Estimates from a network trained on simulations for possibly hypothetical materials (not calculations)

BaSrBeSb2 (Cmc21) by ML-r2SCAN and r2SCAN+rVV10 → optical dielectric constant 9.8
GaN(10-10) covered by TaB2 by ML-DFT-r2SCAN → interface energy E_int 1.46 J/m²
Na2Ti5SnO13 (Cm) by ML-DFT-r2SCAN → static dielectric constant κ 33.7
Li6Hf2TaIO9 (P21/c) by ML-DFT-HSE06 (remark: without LO-TO splitting) → highest phonon wavenumber at q = 0 (without LO–TO splitting) 836 cm^-1
CsCaBeMoF8 (P-1) by ML-r2SCAN+U → effective mass of electrons 4.1 m0
GeBi4Se7S (Cc), N_Se center by ML-r2SCAN+rVV10 with HSE06 band edges (remark: further charges may be stable) → trap level Et − Ev (0/-) 0.09 eV
Si3Ni6B8P16 (Fmmm) by ML-DFT-PBEsol → E_f -0.31 eV/atom
Xe(110) (Fm-3m) grown on LaLuO3(100) (Pnma), fit 2 by ML-r2SCAN+rVV10 (remark: this method failed a lab check) → ideal work of separation (W_sep) 0.19 J/m²
MgGeN2(010) (Pna21) grown on In2O3(110) (Ia-3) by ML-r2SCAN+rVV10 (remark: this method failed a lab check) → ideal work of separation (W_sep) 2.02 J/m²
Y2O3 (C2/m), N on O's site by ML-DFT-HSE06 (remark: further charges may be stable) → trap level Et − Ev (0/-) 2.03 eV
Ge3Se4 (Fd-3m), single Ge ↔ Se site swap, charge: 0 by ML-DFT-r2SCAN → formation energy of a pair of neighbouring anti-site defects 1.55 eV
Zn0.75Hg0.25Se/AlP grown on AlAs0.5625P0.4375(001) by ML-HSE06 with spin–orbit coupling (remark: this method failed a lab check) → conduction band discontinuity ΔEc (positive if higher in AlP) 0.23 eV